Calculated results with some random noise added

At the approximate HSE06 level, a vacancy on the O sublattice as a nearest neighbour of one Sr atom in place of a host Hf atom in Hf0.5Zr0.5O2 in hafnia's polar orthorhombic form, with Hf and Zr in alternate (001) planes (remark: the host may rearrange around Sr_Hf–v_O(+2)) shows a binding energy (positive if they attract) (Sr_Hf(0) + v_O(+2) → Sr_Hf–v_O(+2)) of 1.13 eV.
At the approximate HSE06 level, a nearest-neighbor pair of the Ga vacancy and a Ge atom occupying a Ga site in β-Ga2O3 (remark: the host may rearrange around Ge_Ga–v_Ga(+1); v_Ga can rearrange into a lower defect) shows a pair binding energy at total charge +1 of -0.27 eV.
At the approximate HSE06 level, an extra, interstitial hydrogen atom beside lanthanum substituting for hafnium in monoclinic HfO2 (remark: the host may rearrange around La_Hf–H_i(+2); the host may rearrange around La_Hf(+2)) shows a pair binding energy for a Fermi level at the host's own trapped hole's level of -0.01 eV.
According to approximate HSE06, one C atom in place of a host Ge atom paired with substitutional Ga on the Ge site at nearest-neighbour distance in diamond-cubic Ge (Fd-3m) has a binding energy in the neutral charge state of 0.5 eV.
According to approximate HSE06, a single Sn atom replacing Si next to one S atom in place of a host Si atom in diamond cubic Si (Fd-3m) has a binding energy for S_Si(+1) + Sn_Si(0) → S_Si–Sn_Si(+1) of 0.64 eV.
According to approximate HSE06, a vacant silicon site beside boron at a carbon site in 3C-SiC (remark: B_C–v_Si(0) can rearrange into a lower defect; v_Si can rearrange into a lower defect) has a binding energy (positive if they attract) (B_C(0) + v_Si(0) → B_C–v_Si(0)) of 2 eV.
According to approximate HSE06, the S_N-Si_Al pair in wurtzite AlN has an energy released by the reaction S_N(+1) + Si_Al(+1) → S_N–Si_Al(+2) of -0.68 eV.
According to approximate HSE06, a nearest-neighbor pair of Si replacing a Ga atom and Be on the Ga site in wurtzite GaN has a Fermi-level-dependent binding energy at mid-gap of 0.36 eV.